Calculated results with some random noise added

Q: What does approximate hybrid DFT (HSE06) give for the complex formed by C at the O position and Y at the Hf position (C_O–Y_Hf) in HfO2 (Pca21)?
A: The transition level above valence band (-1/-2) is 3.14 eV.

Q: What does approximate hybrid DFT (HSE06) give for Cl on C's site in 4H-SiC (P63mc)?
A: The transition level above valence band (+3/+2) is 2.13 eV.

Task: estimate the approximate hybrid DFT (HSE06) result for the complex formed by S at the N position and a N self-interstitial (S_N–N_i) in wurtzite GaN (P63mc) (remark: the host may rearrange around S_N–N_i(+2)).
Answer: transition level above valence band (+2/+1) 1.12 eV

Q: What does approximate hybrid DFT (HSE06) give for the complex formed by Si at the Al position and Ti at the Al position (Si_Al–Ti_Al) in wurtzite AlN?
A: The transition level above valence band (0/-1) is 5.2 eV.

Q: What does approximate hybrid DFT (HSE06) give for the complex formed by Si on the Hf site and a Hf vacancy (Si_Hf–V_Hf) in HfSiO4 (I41/amd) (remark: the host may rearrange around Si_Hf–v_Hf(+2); the host may rearrange around Si_Hf–v_Hf(+1))?
A: The transition level above valence band (+2/+1) is 0.48 eV.

Q: What does approximate hybrid DFT (HSE06) give for the complex formed by Al at the Si position and Al at the Si position (Al_Si–Al_Si) in α-quartz SiO2 (P3221)?
A: The transition level above valence band (-1/-2) is 2.78 eV.

Q: What does approximate hybrid DFT (HSE06) give for Ga on In's site next to N on O's site in bixbyite In2O3 (Ia-3)?
A: The transition level above valence band (0/-1) is 2.02 eV.

Task: estimate the approximate hybrid DFT (HSE06) result for the complex formed by C at the N position and a N vacancy (C_N–V_N) in sinoite (Si2N2O) (remark: C_N–v_N(+1) can rearrange into a lower defect; C_N–v_N(0) can rearrange into a lower defect; C_N–v_N can rearrange into a lower defect).
Answer: transition level above valence band (+1/0) 2.19 eV

Q: What does approximate hybrid DFT (HSE06) give for the complex formed by Ti at the Hf position and an interstitial H atom (Ti_Hf–H_i) in HfZrO4 (Pc) (an ordered alloy)?
A: The transition level above valence band (+2/+1) is 0.55 eV.

Task: estimate the approximate hybrid DFT (HSE06) result for N on C's site next to Sn on C's site in C (Fd-3m).
Answer: transition level above valence band (0/-1) 3.81 eV

Q: What does approximate hybrid DFT (HSE06) give for Al on Zr's site next to Ca on Zr's site in monoclinic ZrO2 (P21/c) (remark: the host may rearrange around Al_Zr–Ca_Zr(+1); a lower state of Al_Zr–Ca_Zr(+1) may be missing; the host may rearrange around Al_Zr–Ca_Zr(0))?
A: The transition level above valence band (+1/0) is 0.1 eV.

Q: What does approximate hybrid DFT (HSE06) give for the complex formed by Ga on the As site and Zn at the Ga position (Ga_As–Zn_Ga) in ZB GaAs?
A: The transition level above valence band (+1/0) is -0.54 eV.